A fitted model's guesses for materials that may not exist.

[ML-r²SCAN with HSE06 band edges] RuGa on ZnO(000-1) (remark: this method failed a lab check): n-type Schottky barrier = -0.05 eV
[ML-r²SCAN with HSE06 band edges] Ag2CaGeO4 (I-4), Li on Ca's site (remark: further charges may be stable): (+/0) thermodynamic transition level above the valence band edge = 0.43 eV
[ML-r²SCAN+rVV10] TiNb₂WO₁₀ (P2₁/m, monoclinic): predicted energy gap = 2.39 eV
[an ML model of the study of adsorption in HSE06+D4 (starting from r²SCAN's structures)] Zr2GaGe3 (Amm2), (102) surface: nitrogen adsorption energy E_ads at the HSE06-D4 level = -0.88 eV